Machine-learning estimates, not calculations

When a defect pair of interstitial Ni and interstitial Li in θ-aluminum(III) oxide (C2/m, #12) is calculated with estimated HSE06, the association energy ((Li_i–Ni_i) (q = +1) from Li_i (q = +1) + Ni_i (q = 0), energy cost of separating the pair) is 0.29 eV.

When Sc on Ga's site next to interstitial Co in wurtzite GaN (P63mc) is calculated with ML-predicted HSE06, the association energy ((Sc_Ga–Co_i) (q = +1) from Sc_Ga (q = 0) + Co_i (q = +1), energy cost of separating the pair) is 0.27 eV.